ML estimates for possibly hypothetical materials (not calculations).

With ML-r2SCAN, we obtain for BiInLi4O6 in P2/c a formation energy of -1.76 eV/atom. With ML-r²SCAN+rVV10, we obtain for C10H6N2O4S2 in P21/c a formation energy of -0.17 eV/atom. With ML-r2SCAN, we obtain for Cu6Mg6Y in Immm a formation energy of -0.10 eV/atom. Calculations on LaTlSn4SbPd16 in P4mm with ML-r2SCAN yield a formation energy of -0.51 eV/atom. With ML-r2SCAN, we obtain for Fe2GaInPd2V2 in P-4m2 a formation energy of -0.17 eV/atom. With ML-r2SCAN, we obtain for Fr15Au16 in I4/mmm a formation energy of -0.33 eV/atom. With ML-r2SCAN, we obtain for La3Cd2As6 in C2/m a formation energy of -1.04 eV/atom. Calculations on FMg3Rb8 in R-3m with ML-r²SCAN+rVV10 yield a formation energy of -0.33 eV/atom. With ML-r²SCAN+rVV10, we obtain for B3Li3Nd2O9 in P21/c a formation energy of -3.00 eV/atom. Calculations on Ge2NiTh in Cmcm with ML-r2SCAN yield a formation energy of -0.77 eV/atom. With ML-r2SCAN, we obtain for AuLi4Sr3Zn5 in P6/mmm a formation energy of -0.26 eV/atom. With ML-r²SCAN+rVV10, we obtain for AsBr3Mg3 in Pm a formation energy of -1.32 eV/atom. With ML-optB86b-vdW, we obtain for Ca3Ge2Si2 in Immm a formation energy of -0.57 eV/atom. Calculations on Pd2Pt6Sb6Sr2V3 in P-3m1 with ML-r2SCAN yield a formation energy of -0.67 eV/atom. Calculations on B9Cr2Ti3Zn in P-62m with ML-r2SCAN yield a formation energy of -0.70 eV/atom. With ML-r2SCAN, we obtain for AcCu2 in Fd-3m a formation energy of -0.05 eV/atom. Calculations on GeS6Sb4Sn in C2/m with ML-HSE06 yield a formation energy of -0.22 eV/atom. With ML-r2SCAN, we obtain for NaScHf2O6 in C2/c a formation energy of -3.46 eV/atom. With ML-r²SCAN+rVV10, we obtain for Bi2Pt2Se4Sn in P21/m a formation energy of -0.41 eV/atom. Calculations on LaAuTeO6 in P21212 with ML-r²SCAN+rVV10 yield a formation energy of -1.69 eV/atom. With ML-r2SCAN, we obtain for Cl6SmV2Y in C2/m a formation energy of -1.98 eV/atom. With ML-r2SCAN, we obtain for CuVS2 in P-43m a formation energy of -0.76 eV/atom. With ML-r2SCAN, we obtain for Ga2H4Rh in Immm a formation energy of -0.03 eV/atom. With ML-r²SCAN+U, we obtain for CoO7Ra2Si2 in C2/c a formation energy of -2.98 eV/atom.